AlN(0001) with a TaSn2 overlayer by ML-DFT-r2SCAN -> specific interfacial energy 2.02 J/m2
La6Ge3SSe2 (space group P1) by ML-r2SCAN+rVV10 -> predicted VBM–CBM gap 0.00 eV